Estimates, from a fitted model

# ML-estimated band gap energy [eV]; ML-estimated Debye temperature [kelvins]; ML-estimated static dielectric constant; ML-estimated thermal conductivity [W/(m K)]; ML-estimated melting point [kelvin]
Tl2V2SO9: 2.51, 242, 18.0, 1.25, 843
Be3As2: 1.33, 495, 13.0, 16.2, 1766
Cs2ZrBr4.2I1.8: 2.79, 121, 8.9, 0.446, 1000
Tl2Hg2.94Cd0.06S4: 2.02, 124, 27.3, 0.413, 786
SiAg2Te2Se: 1.11, 158, 12.1, 0.260, 886
NaCoS2: 1.03, 374, 11.1, 4.64, 1272
Zr0.76Ti0.24S3: 1.60, 305, 11.4, 3.32, 1416
NdV2CoO8: 1.73, 402, 11.8, 2.60, 1514
Se2Rh3NO11: 2.22, 301, 8.4, 2.57, 919
Tm1.4Er0.6Si2Se7: 1.93, 215, 11.4, 1.11, 1345
BeCu2GeS4: 2.47, 402, 8.9, 3.93, 1335
Sr2Sb2S7: 2.05, 232, 15.2, 0.95, 985
La2N2.706C0.24: 2.02, 324, 29.2, 2.28, 1720
SrP1.94Ta0.06N4: 4.38, 542, 11.0, 6.2, 1699
Y2ZnMnO6: 2.22, 475, 18.0, 2.48, 1875
Li6Ag6Zn4Sn3O16: 2.64, 334, 11.5, 1.92, 1226
Ca2SbOsO6: 0.81, 453, 16.6, 3.43, 1802
K3BaAg4SbSe7: 1.59, 171, 12.7, 0.305, 1017
CdEuSe4Si: 2.42, 200, 10.9, 1.08, 1245
Ba4Ti1.24Pd1.76O10: 1.96, 355, 18.3, 1.64, 1744
Na0.8Cs0.2F: 10.25, 356, 6.2, 2.75, 1111
CdGa0.5P3.5: 1.52, 315, 13.0, 2.66, 1082
NiC2(OP)2: 1.99, 300, 6.4, 7.4, 836
ZnCdGeSe4: 2.08, 220, 10.3, 1.54, 1157
CaY2O4: 5.65, 493, 19.0, 2.91, 2431
EuLa2O4: 2.26, 335, 24.0, 2.03, 2165
EuTm2S4: 1.83, 267, 14.1, 1.59, 1886
Rb2CuCl2F2: 2.48, 202, 5.8, 1.18, 769
Hg0.951Cu0.0137Ag0.0004S: 1.64, 142, 20.2, 0.94, 898
Na2SnSeO6: 3.62, 448, 11.6, 2.86, 1218
CsAg3Ho2S5: 2.37, 222, 13.6, 0.63, 1377
SiI: 1.93, 164, 7.6, 2.20, 710